ML-r²SCAN gives LaMn3 (P4mm) a ħω of the lowest plasmon of 11.8 eV.
ML-r²SCAN gives Zn2AlCd5 (I4/mmm) a ħω of the lowest plasmon of 10.2 eV.
ML-r²SCAN predicts that MnZrB4 (Pbam) has a ħω of the lowest plasmon of 22.4 eV.
ML-r²SCAN gives Ti3PbRu4 (R-3m) a ħω of the lowest plasmon of 13.6 eV.
ML-r²SCAN gives Sr2Bi4GaS3 (P-4m2) a ħω of the lowest plasmon of 13.8 eV.
ML-r²SCAN gives Ga5Ag6 (C2/m) a ħω of the lowest plasmon of 10.7 eV.
ML-r²SCAN predicts that AlPdSr2 (P4/mmm) has a ħω of the lowest plasmon of 9.2 eV.
ML-r²SCAN predicts that CuBa3 (Cmcm) has a ħω of the lowest plasmon of 6.5 eV.
ML-r²SCAN predicts that CuSi3 (C2/m) has a ħω of the lowest plasmon of 17.8 eV.
ML-r²SCAN gives Ga5Cr6Zr3 (Immm) a ħω of the lowest plasmon of 16.5 eV.
ML-r²SCAN predicts that Fe6Ga6Ta4Er3C6 (P63/mmc) has a ħω of the lowest plasmon of 18.2 eV.
ML-r²SCAN gives Ga8Ag3Zn3 (Immm) a ħω of the lowest plasmon of 12.9 eV.
ML-r²SCAN gives lanthanum aluminum germanide (LaAlGe) (P-6m2) a ħω of the lowest plasmon of 13.6 eV.
ML-r²SCAN gives NiHf4Ge (I422) a ħω of the lowest plasmon of 18.0 eV.
ML-r²SCAN gives AlRh4Ti2Y (R-3m) a ħω of the lowest plasmon of 13.2 eV.
ML-r²SCAN predicts that Bi2Rh3Mn2 (R-3m) has a ħω of the lowest plasmon of 14.9 eV.